# Learned estimates of DFT results (not simulated directly)

W(110) contact to monolayer BiOCl; ML-r²SCAN+rVV10 with HSE06 band edges (remark: this method failed a lab check); n-type barrier height: -0.41 eV
BeTe(110)/ScGe interface; ML-DFT-r2SCAN; γ_int: -0.14 J m⁻²
non-crystalline S-Ta-Te (33 at.% Ta and 13 at.% Te, balance S); ML-DFT-r2SCAN (remark: a learned potential made the glass); low-frequency dielectric constant: 18.0
BiSb3O9 (P21/m), W on Sb's site; ML-DD-RSH-CAM (remark: further charges may be stable); (0/+1) level relative to the valence band maximum: 3.71 eV
interface of KxAg1−xNbO3 (x = 0.5) with SrHfxTi1−xO3 (x = 0.75) grown on KTaO3(001); an ML model of a dielectric-dependent hybrid + spin-orbit coupling (remark: this method failed a lab check); valence-band edge of K0.5Ag0.5NbO3 above that of SrHf0.75Ti0.25O3: 0.63 eV
CaMnSi2O6 (C2/c); ML-r²SCAN+U and HSE06; ε∞: 2.93
interface of AlSb with In0.5Al0.5As0.75P0.25 grown on InP(001); ML-HSE06 + spin-orbit coupling (remark: this method failed a lab check); valence-band edge of AlSb above that of In0.5Al0.5As0.75P0.25: 0.80 eV
Zr2Ta3Ir (No. 166); ML-DFT-r2SCAN; bulk modulus K: 189 GPa
CaCo2O4 (No. 227); ML-r²SCAN+U; static dielectric constant κ: 9.7
amorphous Ta25Si19Al33Bi23; ML-DFT-r2SCAN (remark: a learned potential made the glass); formation energy per atom: 0.04 eV atom⁻¹
AlGaN2(000-1)/Cr3Si interface; ML-DFT-r2SCAN; γ_int: 2.34 J m⁻²
Sr3Nb2O8 (No. 12); ML-DFT-HSE06; estimated band gap Eg: 5.83 eV